Machine-learning estimates, not calculations

With estimated HSE06, we obtain for S substituting for Si beside an Ag atom occupying a Si site in silicon (remark: shallow levels aren't counted) an energy of the +2/+1 transition above the valence band top of 0.02 eV.
Calculations on substitutional Ca on the Al site as a nearest neighbour of interstitial Ni in α-Al2O3 with surrogate HSE06 (remark: shallow levels aren't counted) yield a transition level above valence band (0/-1) of 4.79 eV.
Calculations on H at an interstitial site in the first coordination shell of O at an interstitial site in 2H-AlN with surrogate HSE06 (remark: shallow levels aren't counted) yield a position of the -1/-3 level above the VBM of 4.78 eV.
With ML-estimated HSE06, we obtain for Sn on Si's site next to interstitial Co in 4H-SiC (P63mc) (remark: shallow levels aren't counted) a position of the +2/+1 level above the VBM of 0.56 eV.
Calculations on a nearest-neighbor pair of a V_N vacancy and Y in place of one Ga atom in hexagonal GaN with ML-predicted HSE06 (remark: shallow levels aren't counted) yield a transition level above valence band (+2/+1) of 0.49 eV.
Calculations on a single Ba atom replacing Y in the first coordination shell of the Na-on-Y substitution in bixbyite Y2O3 with surrogate HSE06 (remark: shallow levels aren't counted) yield a transition level for 0/-1 relative to the VBM of 1 eV.
With ML-predicted HSE06, we obtain for interstitial nitrogen paired with a sodium interstitial in cubic BN (remark: shallow levels aren't counted) a transition level above valence band (+1/0) of 2.04 eV.